Surrogate-model predictions

At the estimated r²SCAN+rVV10 level, Pm-3m MgAu(110) on F-43m ZnSe(110) (remark: this method failed a lab check: work of separation) shows a work of separation (WoS) of 0.83 J m⁻².
At the estimated r²SCAN+rVV10 level, Cmce CoGe2(110) on P3121 Te(10-10) (remark: this method failed a lab check: work of separation) shows a work of separation (WoS) of 1.62 J m⁻².
At the estimated r²SCAN+rVV10 level, the Ta(110)–BaSO4(100) (baryte structure) interface (remark: this method failed a lab check: a work of adhesion's change between two substrates) shows an interfacial cleavage energy of 0.81 J m⁻².
At the estimated r²SCAN+rVV10 level, a Pt(110)/MnPd(101) junction shows a work of separation (WoS) of 4.93 J m⁻².
According to estimated r²SCAN+rVV10, a Nb5B6(010)/MgO(100) junction (remark: this method failed a lab check: work of separation) has a work of separation (WoS) of 0.95 J m⁻².
At the estimated r²SCAN+rVV10 level, a Nb3Sn(110)/Pd7Se2(001) junction shows a work of separation (WoS) of 4.58 J m⁻².
According to estimated r²SCAN+rVV10, a TiB(210)/Ta2B(101) junction has a work of separation (WoS) of 4.57 J m⁻².
At the estimated r²SCAN+rVV10 level, a WN(10-10)/YCuS2(100) junction (remark: this method failed a lab check: work of separation) shows a work of separation (WoS) of 0.42 J m⁻².
At the estimated r²SCAN+rVV10 level, a CoB(001)/Ti6Ge5(010) junction shows a work of separation (WoS) of 3.48 J m⁻².
At the estimated r²SCAN+rVV10 level, an YMg(100)/CaAg(010) junction shows a work of separation (WoS) of 1.42 J m⁻².
At the estimated r²SCAN+rVV10 level, a Fe(100)/Na4OI2(001) junction (remark: this method failed a lab check: work of separation) shows a work of separation (WoS) of 0.36 J m⁻².
According to estimated r²SCAN+rVV10, an IrSi(011)/IrGe(001) junction has a work of separation (WoS) of 3.68 J m⁻².